Machine-learning estimates for known or invented materials:

an ML model of the study of a defect (r2SCAN, against HSE06's band edges) run on Sr3Ga4O9 (P-1), interstitial N (remark: further charges may be stable) finished: defect formation energy at mid-gap under the most favorable growth conditions = 4.13 eV
ML-r2SCAN with HSE06 band edges run on TiAs2O7 (titanium pyroarsenate) (C2/c, no. 15), In at the Ti position, growth conditions giving the lowest defect formation energy (remark: further charges may be stable) finished: ΔHf (EF = E_VBM + Eg/2) = 1.21 eV
ML-r2SCAN+rVV10 with HSE06 band edges run on elpasolite cesium sodium bismuth chloride, native Bi interstitial, growth conditions giving the lowest defect formation energy (remark: further charges may be stable) finished: ΔHf (EF = E_VBM + Eg/2) = 2.43 eV
ML-r2SCAN with HSE06 band edges run on Al4GeO8 (C2/m, no. 12), Co at the Al position, growth conditions giving the lowest defect formation energy (remark: further charges may be stable) finished: ΔHf (EF = E_VBM + Eg/2) = 0.55 eV
ML-r2SCAN with HSE06 band edges run on trirutile magnesium tantalate, W at the Ta position, growth conditions giving the lowest defect formation energy (remark: further charges may be stable) finished: ΔHf (EF = E_VBM + Eg/2) = -0.21 eV
ML-r2SCAN with HSE06 band edges run on Ag3PS3 (R3c, no. 161), S monovacancy, growth conditions giving the lowest defect formation energy (remark: further charges may be stable) finished: ΔHf (EF = E_VBM + Eg/2) = 1.14 eV
ML-r2SCAN+rVV10 with HSE06 band edges run on ordered ZnTe0.5Se0.5 (I-42d, no. 122), Al at the Zn position, growth conditions giving the lowest defect formation energy (remark: further charges may be stable) finished: ΔHf (EF = E_VBM + Eg/2) = 0.16 eV
ML-r2SCAN with HSE06 band edges run on Sr3Al2P4 (C2/c, no. 15), Sn at the P position, growth conditions giving the lowest defect formation energy (remark: further charges may be stable) finished: ΔHf (EF = E_VBM + Eg/2) = 1.27 eV
an ML model of the study of a defect (r2SCAN, against HSE06's band edges) run on BeAl2O4 (Pnma), interstitial Cu (remark: further charges may be stable) finished: defect formation energy at mid-gap under the most favorable growth conditions = 6.11 eV
ML-r2SCAN+rVV10 with HSE06 band edges run on CaGeAs2 (I-42d), Ca vacancy, in the growth that favours it most (remark: further charges may be stable) finished: ΔHf (EF = E_VBM + Eg/2) = 0.31 eV
ML-r2SCAN with HSE06 band edges run on Zn2Ti3O8 (P4332), Sc on Ti's site, in the growth that favours it most (remark: further charges may be stable) finished: ΔHf (EF = E_VBM + Eg/2) = 0.89 eV
ML-r2SCAN with HSE06 band edges run on RhSbSe (P213), N on Se's site, in the growth that favours it most (remark: further charges may be stable) finished: ΔHf (EF = E_VBM + Eg/2) = 3.83 eV
ML-r2SCAN with HSE06 band edges run on Rb3Sr2PaO6 (C2/m, no. 12), antisite Pa on the Rb sublattice, growth conditions giving the lowest defect formation energy (remark: further charges may be stable) finished: ΔHf (EF = E_VBM + Eg/2) = 0.77 eV
ML-r2SCAN with HSE06 band edges run on ZnS (zinc sulfide) (R3m, no. 160), Li at the Zn position, growth conditions giving the lowest defect formation energy (remark: further charges may be stable) finished: ΔHf (EF = E_VBM + Eg/2) = -0.21 eV
an ML model of the study of a defect (r2SCAN, against HSE06's band edges) run on AgCuHgSnSe4 (I-4, no. 82), H in an interstitial position (remark: further charges may be stable) finished: defect formation energy at mid-gap under the most favorable growth conditions = 1.00 eV
ML-r2SCAN with HSE06 band edges run on Mg3TeO6 (magnesium orthotellurate) (R-3, no. 148), native O interstitial, growth conditions giving the lowest defect formation energy (remark: further charges may be stable) finished: ΔHf (EF = E_VBM + Eg/2) = 3.37 eV